A fitted model's guesses for real and hypothetical materials (not first-principles results)

We ran ML-r2SCAN+rVV10 on the Sc3As2S(1 0 3) surface (space group Immm) and found that its E_surf is 0.87 J m-2.

When the K3Nd4TlO8(0 0 1) surface (space group P2/m) is calculated with ML-r2SCAN+rVV10 (remark: 4f levels left out), the IP is 3.29 eV.

When the SbN(21-30) surface (space group P6_3mc) (from the bulk band edges) is calculated with ML-r2SCAN, the IP is 4.51 eV.

We ran ML-r2SCAN with HSE06 band edges on a vacancy on the sulfur sublattice in Sc2SnS5 (space group Pbam) (under the most favorable growth conditions for the defect) (remark: further charges may be stable) and found that its formation energy with the Fermi level at midgap is 0.44 eV.